Estimated by a model fitted to DFT

{"formula": "PtSi(210)–Be(0001) interface", "xc": "surrogate r2SCAN+rVV10", "remark": "this method has passed no lab check, and failed one on pairs that react", "work of separation [J/m²]": 2.15}